* orthorhombic nickel monosilicide (011)/cubic gallium nitride (110) contact: ML-r2SCAN+rVV10 with HSE06 band edges (remark: this method failed a lab check) Φ$_{Bn}$ 0.72 eV
* B2 PrHg (110)/cubic barium stannate (100) contact: ML-r2SCAN+rVV10 with HSE06 band edges (remark: this method failed a lab check; 4f levels left out) Φ$_{Bn}$ -0.78 eV
* tetragonal titanium trialuminide (101)/orthorhombic zinc monoarsenide (100) contact: ML-r2SCAN+rVV10 with HSE06 band edges (remark: this method failed a lab check) Φ$_{Bn}$ 0.77 eV
* P6422 TaSi2(10-11) on Pna21 CdP2(100): ML-r2SCAN+rVV10 with HSE06 band edges (remark: this method failed a lab check) Φ$_{Bn}$ 1.08 eV
* Cmcm ZrSi2(021) on R-3m NiBr2(0001): ML-r2SCAN+rVV10 with HSE06 band edges (remark: this method failed a lab check) Φ$_{Bn}$ 1.21 eV
* Fm-3m Al(110) on Fm-3m LaN(100): ML-r2SCAN+rVV10 with HSE06 band edges (remark: this method failed a lab check) Φ$_{Bn}$ -0.56 eV
* cubic HfW$_2$ (111)/cubic barium stannate (100) contact, fit 3: ML-r2SCAN+rVV10 with HSE06 band edges (remark: this method failed a lab check) Φ$_{Bn}$ -0.74 eV
* monoclinic tantalum ditelluride (20$\bar{1}$)/hexagonal zinc oxide (0001)B contact, fit 2: ML-r2SCAN+rVV10 with HSE06 band edges (remark: this method failed a lab check) Φ$_{Bn}$ 1.31 eV
* tetragonal niobium phosphide (001)/tetragonal barium orthoplumbate (001) contact: ML-r2SCAN+rVV10 with HSE06 band edges (remark: this method failed a lab check) Φ$_{Bn}$ -0.29 eV
* monoclinic Pd$_5$B$_2$ (201)/tetragonal actinium oxybromide (001) contact: ML-r2SCAN+rVV10 with HSE06 band edges (remark: this method failed a lab check) Φ$_{Bn}$ 1.87 eV
* P-6m2 WC(10-11) on R3m GeTe(11-20): ML-r2SCAN+rVV10 with HSE06 band edges (remark: this method failed a lab check) Φ$_{Bn}$ 0.58 eV
* cubic nickel monoaluminide (110)/monoclinic dicopper tin trisulfide (010) contact: ML-r2SCAN+rVV10 with HSE06 band edges (remark: this method failed a lab check) Φ$_{Bn}$ -0.13 eV
* face-centered cubic platinum (111)/titanium dioxide (112) [I4$_1$/amd] contact: ML-r2SCAN+rVV10 with HSE06 band edges (remark: this method failed a lab check) Φ$_{Bn}$ 0.57 eV
* Fm-3m Au(111) on Pnnm RuSb2(110): ML-r2SCAN+rVV10 with HSE06 band edges (remark: this method failed a lab check) Φ$_{Bn}$ -0.06 eV
* Fm-3m Ag(110) on I-42d AgGaS2(101): ML-r2SCAN+rVV10 with HSE06 band edges (remark: this method failed a lab check) Φ$_{Bn}$ 1.01 eV
* CuAu-I-type platinum manganese (110)/tetragonal potassium tetrafluoroaluminate (001) contact: ML-r2SCAN+rVV10 with HSE06 band edges (remark: this method failed a lab check) Φ$_{Bn}$ 5.06 eV
* FeB-type titanium monoboride (101)/trigonal Sm$_2$O$_2$Se (01$\bar{1}$1) contact: ML-r2SCAN+rVV10 with HSE06 band edges (remark: this method failed a lab check; 4f levels left out) Φ$_{Bn}$ 0.60 eV
* cubic HfW$_2$ (110)/body-centered cubic silver phosphate (110) contact: ML-r2SCAN+rVV10 with HSE06 band edges (remark: this method failed a lab check) Φ$_{Bn}$ 0.23 eV
* tetragonal Mo$_3$B$_2$ (110)/rhombohedral magnesium cyanamide (01$\bar{1}$2) contact: ML-r2SCAN+rVV10 with HSE06 band edges (remark: this method failed a lab check) Φ$_{Bn}$ 2.06 eV
* cubic lanthanum hexaboride (111)/cubic zinc telluride (111)B contact, fit 3: ML-r2SCAN+rVV10 with HSE06 band edges (remark: this method failed a lab check) Φ$_{Bn}$ 1.16 eV
* hexagonal zirconium (10$\bar{1}$1)/half-Heusler YNiSb (110) contact: ML-r2SCAN+rVV10 with HSE06 band edges (remark: this method failed a lab check) Φ$_{Bn}$ 0.15 eV
* tetragonal niobium arsenide (001)/monoclinic calcium orthovanadate (100) contact: ML-r2SCAN+rVV10 with HSE06 band edges (remark: this method failed a lab check) Φ$_{Bn}$ 0.64 eV
* delafossite PtCoO$_2$ (0001)/orthorhombic barium indate (100) contact: ML-r2SCAN+rVV10 with HSE06 band edges (remark: this method failed a lab check) Φ$_{Bn}$ 1.20 eV
* Pnma Ni2Si(101) on P42/mnm MgF2(110): ML-r2SCAN+rVV10 with HSE06 band edges (remark: this method failed a lab check) Φ$_{Bn}$ 2.90 eV
* P4/mmm NbRu(101) on I4/mmm Sr3Ti2O7(001): ML-r2SCAN+rVV10 with HSE06 band edges (remark: this method failed a lab check) Φ$_{Bn}$ -0.02 eV
* rhombohedral Ti$_8$C$_5$ (0001)/trigonal GST (0001) contact: ML-r2SCAN+rVV10 with HSE06 band edges (remark: this method failed a lab check) Φ$_{Bn}$ -0.15 eV
* cubic TiRu (111)/tetragonal gold(I) iodide (001) contact: ML-r2SCAN+rVV10 with HSE06 band edges (remark: this method failed a lab check) Φ$_{Bn}$ 1.46 eV
* Fd-3m Ti2C(100) on Pnma Sb2Se3(100): ML-r2SCAN+rVV10 with HSE06 band edges (remark: this method failed a lab check) Φ$_{Bn}$ 0.47 eV
* tetragonal tin (100)/hexagonal boron nitride (0001) contact: ML-r2SCAN+rVV10 with HSE06 band edges (remark: this method failed a lab check) Φ$_{Bn}$ 2.74 eV
* Pm-3m YB6(110) on Pnma GdScO3(001): ML-r2SCAN+rVV10 with HSE06 band edges (remark: this method failed a lab check; 4f levels left out) Φ$_{Bn}$ 3.01 eV
* face-centered cubic aluminum (100)/rhombohedral sodium azide (11$\bar{2}$0) contact: ML-r2SCAN+rVV10 with HSE06 band edges (remark: this method failed a lab check) Φ$_{Bn}$ 1.95 eV
* Pm-3m YZn(111) on C2/m Al2O3(100), fit 2: ML-r2SCAN+rVV10 with HSE06 band edges (remark: this method failed a lab check) Φ$_{Bn}$ 1.21 eV